Surrogate-model predictions for possibly hypothetical materials (not simulated directly).

According to ML-r2SCAN, Hf<sub>6</sub>Zr<sub>2</sub>Ni<sub>3</sub>Rh (space group C2/m) has an imaginary dielectric function ε<sub>2</sub>(633 nm) of 21.1. According to ML-r2SCAN, In<sub>6</sub>ZnP<sub>2</sub> (space group P-62m) has an imaginary dielectric function ε<sub>2</sub>(633 nm) of 34.5. At the ML-r2SCAN level, Cd<sub>2</sub>Hg<sub>4</sub>Se<sub>3</sub>S<sub>3</sub> (space group Immm) shows an imaginary dielectric function ε<sub>2</sub>(633 nm) of 3.3. At the ML-r2SCAN level, Hf2Pd3Zn3 (space group Pmmm) shows an imaginary dielectric function ε<sub>2</sub>(633 nm) of 16.8. According to ML-r2SCAN, La<sub>2</sub>Mg<sub>3</sub>Ni<sub>2</sub>BiRh (space group Cm) has an imaginary dielectric function ε<sub>2</sub>(633 nm) of 20.2. At the ML-r2SCAN level, Al<sub>3</sub>P (space group Imm2) shows an imaginary dielectric function ε<sub>2</sub>(633 nm) of 34.2. According to ML-r2SCAN, Sm2Y3Si2Pd6 (space group P4/mbm) has an imaginary dielectric function ε<sub>2</sub>(633 nm) of 14.8. According to ML-r2SCAN, Sn<sub>4</sub>RhAu (space group C2/c) has an imaginary dielectric function ε<sub>2</sub>(633 nm) of 26.9.